Machine-learning estimates for possibly hypothetical materials.

Compound & Method & Remark & Estimated band gap energy by the Tauc method [eV] \\
\hline
non-crystalline 66.7ZrO2-15.4Al2O3-8Nb2O5-9.9SiO2 (mol%) & ML-r²SCAN with HSE06's shift & a learned potential made the glass; this method failed a lab check & 4.60 \\
non-crystalline 58.7Ta2O5-30.2TiO2-11.1HfO2 (mol%) & ML-r²SCAN with HSE06's shift & a learned potential made the glass; this method failed a lab check & 4.44 \\